# Properties predicted by machine learning for real and hypothetical materials (not simulated directly)

triclinic Gd3TiSnBiO7 (No. 2), (011) surface, from the bulk band edges
functional: ML-r²SCAN
electron affinity (EA): 2.84 eV

tetragonal MgBaZn2O4 (No. 121), (100) surface, from the bulk band edges
functional: ML-HSE06
electron affinity (EA): 2.42 eV

monoclinic LaSbSe (No. 12), (101) surface, from the bulk band edges
functional: ML-r2SCAN+rVV10
electron affinity (EA): 3.91 eV

monoclinic SrMgSn2Se4 (No. 10), (001) surface, from the bulk band edges
functional: ML-r2SCAN+rVV10
electron affinity (EA): 3.13 eV